Crystal & Space group & Case & Theory & Result \\
\hline
Cu$_2$CaSiSe$_2$S$_2$ & Fmm2, #42 & calculated at 300 K & ML-r²SCAN & isotopically pure lattice thermal conductivity 1.6 W/(m K) \\
BaSrTeS & Pm$\bar{3}$, #200 & temperature: 300 & ML-r²SCAN & mean lattice thermal conductivity with one isotope of each element at 300 K by the Boltzmann equation in r2SCAN 2.4 W/(m K) \\
RhNbO$_4$ & I4$_1$md, #109 & temperature: 300 & ML-r²SCAN & mean lattice thermal conductivity with one isotope of each element at 300 K by the Boltzmann equation in r2SCAN 11 W/(m K) \\
CaSb$_2$F$_{12}$ & P$\bar{1}$, #2 & calculated at 300 K & ML-r2SCAN+rVV10 & isotopically pure lattice thermal conductivity 0.9 W/(m K) \\
HfZn$_3$Mo$_2$SO$_{10}$ & Pmn2$_1$, #31 & calculated at 300 K & ML-r²SCAN & isotopically pure lattice thermal conductivity 1.9 W/(m K) \\
PbInIO$_6$ & P1, #1 & calculated at 300 K & ML-r²SCAN & isotopically pure lattice thermal conductivity 1.8 W/(m K) \\
RbNaSm$_2$Sn$_2$O$_8$ & P$\bar{1}$, #2 & calculated at 300 K & ML-r²SCAN & isotopically pure lattice thermal conductivity 2.7 W/(m K) \\
Na$_2$ZnSiSe$_4$ & I$\bar{4}$, #82 & - & ML-r2SCAN+rVV10 & mean lattice thermal conductivity with one isotope of each element at 300 K by the Boltzmann equation in r2SCAN 0.7 W/(m K) \\